A fitted model's guesses for known or invented materials (not simulated directly).

1. GaLa2Rh4Zn3 (P-4m2, #115): ML-DFT (r2SCAN) ρλ along the worst axis 33.0 ×10⁻¹⁶ Ω m²
2. NaLa2TlTe4 (Cmc21): ML-r²SCAN+rVV10 zero-point vibrational energy 16.4 meV atom⁻¹